Machine-learning estimates, not calculations

ML-predicted DFT-r2SCAN gives N-vacancy-assisted migration of N-site Br in TiN in Fm-3m (rock-salt) a migration barrier of 3.52 eV.
ML-estimated DFT-r2SCAN predicts that Ni hopping between interstitial positions in Ge in Fd-3m (diamond-cubic, charge state +1) has a migration barrier of 0.16 eV.
ML-estimated DFT-HSE06 predicts that Sn on Zn's site next to interstitial N in zinc-blende ZnS in F-43m (remark: shallow levels aren't counted) has a (+/-) thermodynamic transition level above the valence band edge of 2.45 eV.
estimated DFT-HSE06 predicts that the S_{O}–Vac_{O} pair in bixbyite In2O3 (remark: shallow levels aren't counted) has a (4+/2+) thermodynamic transition level above the valence band edge of 0.95 eV.
ML-estimated DFT-r2SCAN predicts that Co hopping between interstitial positions in ZrO2 in P42/nmc (tetragonal, charge state +3) has a migration barrier of 2.67 eV.
surrogate DFT-HSE06 gives C on Si's site next to Mg on Si's site in β-Si3N4 in P63/m a pair binding energy (C_{Si}²⁻ + Mg_{Si}²⁻ → (C_{Si}-Mg_{Si})⁴⁻, > 0 is attractive) of -1.02 eV.
ML-predicted DFT-HSE06 gives the Zn_{Zr}–Co_{i} pair in HfZrO4 in Pc (ordered alloy structure) a pair binding energy (Zn_{Zr}²⁻ + Co_{i}⁺ → (Zn_{Zr}-Co_{i})⁻, > 0 is attractive) of 1.01 eV.
estimated DFT-HSE06 predicts that the La_{Hf}–K_{i} pair in monoclinic HfO2 has a pair binding energy (La_{Hf}⁰ + K_{i}⁺ → (La_{Hf}-K_{i})⁺, > 0 is attractive) of 0.24 eV.
surrogate DFT-HSE06 gives Ti migration by the interstitial mechanism in WSe2 in P63/mmc (bulk 2H, charge +2) a migration barrier of 1.58 eV.
estimated DFT-HSE06 predicts that the I_{O}–Na_{Cu} pair in Cu2O in Pn-3m has a pair binding energy (I_{O}⁺ + Na_{Cu}⁰ → (I_{O}-Na_{Cu})⁺, > 0 is attractive) of 0.39 eV.
surrogate DFT-HSE06 predicts that Ag on Al's site next to Na on Al's site in theta-Al2O3 in C2/m (remark: shallow levels aren't counted) has a (2-/3-) thermodynamic transition level above the valence band edge of 2.37 eV.
ML-estimated DFT-HSE06 gives the F_{O}–La_{Ge} pair in alpha-quartz GeO2 (remark: shallow levels aren't counted) a (2+/+) thermodynamic transition level above the valence band edge of 0.67 eV.